Machine-learning estimates, not calculations

We ran ML-estimated HSE06 on Nb in place of one La atom next to a Si_La substitution in A-type La2O3 (remark: shallow levels aren't counted) and found that its thermodynamic -1/-2 level above the valence band is 5 eV.
When Cu on the Ga site next to a N_O substitution in β-Ga2O3 is calculated with ML-estimated HSE06 (remark: shallow levels aren't counted), the thermodynamic +1/0 level above the valence band is 2.12 eV.
We ran ML-predicted HSE06 on the nearest-neighbour configuration of Ga at a site normally held by Si and the Ni interstitial in SiGe, ordered as zinc blende (the real alloy is random) (remark: shallow levels aren't counted) and found that its 0/-1 charge-state transition energy above the VBM is 0.44 eV.
We ran ML-estimated HSE06 on a single S atom replacing O paired with Nb substituting for Al at nearest-neighbour distance in alpha-Al2O3 [R-3c] (remark: shallow levels aren't counted) and found that its ε(+4/+2) − E_V is 0.89 eV.
We ran ML-HSE06 on substitutional Ag on the Si site immediately neighbouring one Cr atom in an interstitial position in α-quartz SiO2 (remark: shallow levels aren't counted) and found that its ε(+1/0) above the valence band maximum is 2.61 eV.
We ran estimated HSE06 on a complex of a vacant Al site and a Na atom at an interstitial site in wurtzite AlN [P63mc] (remark: shallow levels aren't counted) and found that its ε(-1/-2) − E_V is 2.19 eV.
We ran ML-predicted HSE06 on a complex of palladium substituting for silicon and an extra, interstitial oxygen atom in c-Si (remark: shallow levels aren't counted) and found that its ε(+1/0) referenced to the valence band edge is 0.14 eV.
We ran ML-HSE06 on Ag on Zn's site next to a vacancy of Zn in wurtzite ZnO (remark: shallow levels aren't counted) and found that its -2/-3 level relative to the VBM is 2.46 eV.
We ran ML-HSE06 on one O atom in place of a host Hf atom directly beside one La atom in place of a host Hf atom in monoclinic HfO2 (remark: shallow levels aren't counted) and found that its ε(+1/0) − E_V is 1.2 eV.
We ran surrogate HSE06 on a complex of Ba substituting for Ce and a V_Ce vacancy in fluorite CeO2 (remark: shallow levels aren't counted) and found that its -2/-4 level, VBM-referenced is 1.68 eV.
We ran ML-HSE06 on a lutetium atom occupying a gallium site paired with a titanium atom occupying a gallium site in wurtzite GaN (remark: shallow levels aren't counted) and found that its transition level above valence band (+1/0) is 2.86 eV.
When Cr on C's site next to Si on C's site in C [Fd-3m] is calculated with ML-HSE06 (remark: shallow levels aren't counted), the 0/-1 charge-state transition energy above the VBM is 4.54 eV.